Estimated by a model fitted to DFT

| formula | theory | remark | ideal work of separation [J/m2] |
|---|---|---|---|
| Al3Sc(111) on top of BaO-terminated BaTiO3(001) (cubic perovskite type) | surrogate r2SCAN+rVV10 | this method failed a lab check: a work of adhesion's change between two substrates | 0.74 |
| TiAl(101) on top of Ni2B(101) (CuAl2 type) | surrogate r2SCAN+rVV10 | this method has passed no lab check, and failed one on pairs that react | 4.54 |
| ZrSe3(001) grown on GaP(100) | surrogate r2SCAN+rVV10 | - | 0.31 |
| Al(001) on top of Co-terminated CoSi(111) (FeSi type) | surrogate r2SCAN+rVV10 | this method has passed no lab check, and failed one on pairs that react | 2.71 |
| CoGe2(110) grown on Y3Ge4(001) | surrogate r2SCAN+rVV10 | - | 2.44 |
| Fd-3m YNi2(110) on Fm-3m Au(110) | surrogate r2SCAN+rVV10 | - | 3.48 |
| Pm-3m SrHg(110) on P-6m2 LiPd(10-10) | surrogate r2SCAN+rVV10 | - | 2.43 |
| Nb3Se4(11-20) grown on Mo3Ga(111) | surrogate r2SCAN+rVV10 | - | 2.26 |
| Cu(111) on Sn-ended SrSnO3(010) (orthorhombic perovskite structure) | surrogate r2SCAN+rVV10 | this method failed a lab check: a work of adhesion's change between two substrates | 1.59 |
| InSb(100) grown on Ba2PbO4(001) | surrogate r2SCAN+rVV10 | - | 0.77 |
| Im-3m Nb(110) on P6222 TaGe2(0001) | surrogate r2SCAN+rVV10 | - | 4.18 |
| V3S(110) grown on Fe(100) | surrogate r2SCAN+rVV10 | - | 3.61 |
| Fm-3m Co(110) on R-3 Mo3Te4(10-11) | surrogate r2SCAN+rVV10 | - | 1.64 |
| YCu5(10-10) grown on TaO2(100) | surrogate r2SCAN+rVV10 | - | 2.15 |
| ZrH2(112) grown on tetragonal ZrO2(001) | surrogate r2SCAN+rVV10 | this method failed a lab check: work of separation | 1.6 |
| Fe(111) grown on La3TaO7(110) | surrogate r2SCAN+rVV10 | this method failed a lab check: work of separation | 1.48 |